tetragonal Li₂AcAlO₄ [I4̄2m] by ML-DFT (r2SCAN) -> electron effective mass m* 0.52 mₑ
monoclinic SnSiSe₃ [P2₁/m] by ML-DFT (r2SCAN) -> electron effective mass m* 0.48 mₑ
tetragonal BaCaMn(PO₄)₂ [P4₁] by ML-r²SCAN+U -> electron effective mass m* 0.54 mₑ
orthorhombic ZnN₂O₂F₄ [Pmmn] by ML-r²SCAN+rVV10 -> electron effective mass m* 5.5 mₑ
AlNbO4 [P21/c] by ML-DFT (r2SCAN) -> electron effective mass m* 1.04 mₑ
triclinic Ag₁₆AuB₁₅O₃₂ [P1] by ML-DFT (r2SCAN) -> electron effective mass m* 4.0 mₑ
Li3NpO4 [I4/mmm] by ML-DFT (r2SCAN) -> electron effective mass m* 6.1 mₑ
C14H18N3OP [Cmc21] by ML-r²SCAN+rVV10 -> electron effective mass m* 5.1 mₑ
triclinic MnP₂O₇ [P1̄] by ML-r²SCAN+U -> electron effective mass m* 3.1 mₑ
Rb(NH3)2Br [C2/c] by ML-r²SCAN+rVV10 -> electron effective mass m* 0.42 mₑ
monoclinic Sr₃SnO₄ [P2₁/m] by ML-DFT (r2SCAN) -> electron effective mass m* 0.70 mₑ
monoclinic C₂₆H₃₉Cl₂N₂O₄Sc [C2] by ML-r²SCAN+rVV10 -> electron effective mass m* 17.1 mₑ